Machine-learning estimates, not calculations

formula  symmetry  case  theory  migration barrier [eV]
GaP (gallium phosphide)  -  interstitial W (W$_\text{i}$) diffusion, triply positive  surrogate r2SCAN  1.67
rhombohedral LiTaO$_3$  R3c  interstitial La (La$_\text{i}$) diffusion, triply positive  ML-predicted r2SCAN  2.84
polar orthorhombic HfO$_2$  Pca2$_1$  interstitial Re (Re$_\text{i}$) diffusion, doubly positive  ML-HSE06  3.04
GaAs (gallium arsenide)  -  interstitial Fe (Fe$_\text{i}$) diffusion, doubly positive  surrogate r2SCAN  0.69
ZrO2  P21/c  C migration by the interstitial mechanism, monoclinic, charge 0  surrogate HSE06  2.1
corundum Al$_2$O$_3$  R-3c  interstitial Zn (Zn$_\text{i}$) diffusion, net charge 0  ML-HSE06  1.42
GaSb (gallium antimonide)  -  Mn–vacancy pair moving on the Ga sublattice, singly positive  surrogate HSE06  1.53
orthorhombic Si$_2$N$_2$O  Cmc2$_1$  I–vacancy pair moving on the N sublattice, triply positive  ML-r2SCAN  4.25
C  Fd-3m  Al migration by the vacancy mechanism, diamond-cubic, on C's site, paired with a vacancy of C, charge +1  ML-r2SCAN  8.73
β-Ga$_2$O$_3$  C2/m  interstitial Pd (Pd$_\text{i}$) diffusion, net charge 0  ML-predicted r2SCAN  0.31
garnet Y$_3$Al$_5$O$_{12}$  Ia-3d  interstitial Nb (Nb$_\text{i}$) diffusion, net charge +5  ML-predicted HSE06  1.73
SiC  P63mc  Na migration by the vacancy mechanism, 4H, on Si's site, paired with a vacancy of Si, charge +1  surrogate r2SCAN  4.85
ZnO (zinc oxide)  -  interstitial Ar (Ar$_\text{i}$) diffusion, net charge 0  estimated r2SCAN  0.78